Rough figures, taken from calculations and perturbed at random

Q: What does approximate HSE give for an oxygen self-interstitial paired with a substitutional molybdenum impurity at the indium site (O_{i}–Mo_{In}) in bixbyite In2O3 (Ia-3)?
A: The binding energy Eb (energy released on pairing) for (Mo_{In}–O_{i})¹⁺ from Mo_{In}¹⁺ + O_{i}⁰ is 1.74 eV.